ML estimates for materials that may not exist (not first-principles results)

As2 F12 O4 Se2 Sr1 (#43) by ML-HSE -> predicted bandgap 5.77 eV
Co1 Na1 Se8 Y4 (#216) by ML-HSE -> predicted bandgap 1.24 eV